{"compound": "Cu₃W", "space_group": "Pmmn, #59", "method": "ML-DFT (r2SCAN)", "ρ(300 K) [uOhm cm]": 15.6}